Machine-learning estimates for possibly hypothetical materials (not calculations):

When ruthenium aluminum boride (Ru5AlB4) (Pmmm) is calculated with ML-DFT (r2SCAN), the bulk modulus K is 293 GPa. We ran ML-r2SCAN+rVV10 on yttrium magnesium indium selenide (YMgInSe3) (Cmcm) and found that its bulk modulus K is 30.6 GPa. We ran ML-r2SCAN+U on As2Mo2O11 (R-3m) and found that its bulk modulus K is 68 GPa. When the Li-Rh-Ga compound Li3Rh2Ga (P-3m1) is calculated with ML-DFT (r2SCAN), the bulk modulus K is 89 GPa. We ran ML-DFT (r2SCAN) on calcium copper zinc arsenide (Ca3Cu2Zn2As4) (P-3m1) and found that its bulk modulus K is 68 GPa. We ran ML-DFT (r2SCAN) on La2Cr15GaAsP12 (Cmcm) and found that its bulk modulus K is 91 GPa. We ran ML-DFT (r2SCAN) on TiAlAg2Mo6Se8S4 (P-3m1) and found that its bulk modulus K is 72 GPa. When Mg3ZnNb4 (Pmmm) is calculated with ML-DFT (r2SCAN), the bulk modulus K is 92 GPa.